Properties predicted by machine learning for real and hypothetical materials (not first-principles results):

GaSiTe3 (space group P-3m1) by ML-DFT-r2SCAN => r2SCAN electronic dielectric constant 13.0
BiTi2O5 (space group Pbam) by ML-DFT-r2SCAN => r2SCAN electronic dielectric constant 7.37
Br2Mn (space group R-3m) by ML-r2SCAN+U+rVV10 and HSE06 => high-frequency relative permittivity 3.64
O9SnV4 (space group P4/n) by ML-HSE06, on the structure from r2SCAN+U => high-frequency relative permittivity 4.60
Rb2LiLuCl6 (space group Fm-3m) by ML-DFT-r2SCAN => r2SCAN electronic dielectric constant 2.76
SrAs2O6 (space group C2/c) by ML-DFT-r2SCAN => r2SCAN electronic dielectric constant 3.02
H3LiO4Si (space group R-3) by ML-DFT-r2SCAN => high-frequency relative permittivity 2.28
In3K3S8Sn (space group Cm) by ML-DFT-HSE06 => high-frequency relative permittivity 4.73
FeMg14O16V (space group Pmmm) by ML-DFT-HSE06 => high-frequency relative permittivity 3.23
GaNb3O24P6 (space group R3) by ML-DFT-HSE06 => high-frequency relative permittivity 3.03
ScGaSnO5 (space group P2) by ML-DFT-HSE06 => high-frequency relative permittivity 3.78
BrHoO (space group P4/nmm) by ML-r2SCAN and r2SCAN+rVV10 => high-frequency relative permittivity 4.06
Al2CdS2Se2Si (space group C2) by ML-DFT-r2SCAN => r2SCAN electronic dielectric constant 6.02
CuGaSe4Zn2 (space group I-42m) by ML-DFT-r2SCAN => high-frequency relative permittivity 7.65
BaCo2(MnO4)2·H2O (space group C2) by ML-DFT-HSE06 => high-frequency relative permittivity 4.63
Al2As17BiGa15N (space group Cmcm) by ML-r2SCANh => high-frequency relative permittivity 11.5